compound & space group & method & result \\
\hline
Pr5As3 & P63/mcm & ML-r²SCAN+rVV10 & minimum plasma frequency 2.1 eV \\
FrNaAuF$_6$ & C2 & ML-r²SCAN shifted to the HSE06 gap & refractive index extrapolated to infinite wavelength 1.57 \\
CrGeSbO$_6$ & P$\bar{1}$ & ML-r²SCAN+U & E(VB) − E(VB−1) in the spin channel of the valence-band maximum 0.13 eV \\
Ti$_2$Be$_3$As$_2$O$_{12}$ & R3 & ML-HSE06 & estimated band-gap energy (incl. SOC) 4.3 eV \\